Properties predicted by machine learning for known or invented materials:

- Sc2RhIr3Sn4 (P-4m2): ML-r²SCAN absorption cross section per unit volume of a small sphere in water from 700 to 1350 nm 5.8 μm²/μm³
- LaRu4Ge4 (P4/mmm): ML-r²SCAN absorption cross section per unit volume of a small sphere in water from 700 to 1350 nm 6.3 μm²/μm³
- Rh<sub>4</sub>Ga<sub>8</sub>B (I4<sub>1</sub>/acd): ML-r²SCAN absorption cross section per unit volume of a small sphere in water from 700 to 1350 nm 4.1 μm²/μm³
- ordered Sr<sub>3</sub>Al<sub>6.5</sub>In<sub>0.5</sub>Co<sub>5</sub> (P4/mmm): ML-r²SCAN absorption cross section per unit volume of a small sphere in water from 700 to 1350 nm 6.3 μm²/μm³
- SiGe3P2Pt (Cmcm): ML-r²SCAN absorption cross section per unit volume of a small sphere in water from 700 to 1350 nm 3.6 μm²/μm³
- Mg<sub>16</sub>Ir<sub>8</sub>Pd<sub>7</sub>Pt (P4/mmm): ML-r²SCAN absorption cross section per unit volume of a small sphere in water from 700 to 1350 nm 5.0 μm²/μm³
- HoIr<sub>2</sub>B<sub>2</sub> (C2/c): ML-r²SCAN absorption cross section per unit volume of a small sphere in water from 700 to 1350 nm 7.1 μm²/μm³
- BaIrAu<sub>2</sub> (R-3m): ML-r²SCAN absorption cross section per unit volume of a small sphere in water from 700 to 1350 nm 5.5 μm²/μm³
- ordered Mg<sub>1.5</sub>Zn<sub>3.5</sub>Cu (P3m1): ML-r²SCAN absorption cross section per unit volume of a small sphere in water from 700 to 1350 nm 2.4 μm²/μm³
- Nd<sub>2</sub>Co<sub>5</sub>Si<sub>4</sub> (I4mm): ML-r²SCAN absorption cross section per unit volume of a small sphere in water from 700 to 1350 nm 7.0 μm²/μm³
- Rh<sub>12</sub>Li<sub>3</sub>Ge (P4/mmm): ML-r²SCAN absorption cross section per unit volume of a small sphere in water from 700 to 1350 nm 2.0 μm²/μm³
- Pd5Au4Al4 (I4/m): ML-r²SCAN absorption cross section per unit volume of a small sphere in water from 700 to 1350 nm 4.2 μm²/μm³
- niobium dinitride (P4/nmm): ML-r²SCAN absorption cross section per unit volume of a small sphere in water from 700 to 1350 nm 7.2 μm²/μm³
- La<sub>5</sub>Y<sub>5</sub>AlGa<sub>7</sub> (P4/mmm): ML-r²SCAN absorption cross section per unit volume of a small sphere in water from 700 to 1350 nm 3.7 μm²/μm³
- Ni8Al2Sb (C2/m): ML-r²SCAN absorption cross section per unit volume of a small sphere in water from 700 to 1350 nm 5.2 μm²/μm³
- ScGaSi (Imma): ML-r²SCAN absorption cross section per unit volume of a small sphere in water from 700 to 1350 nm 4.0 μm²/μm³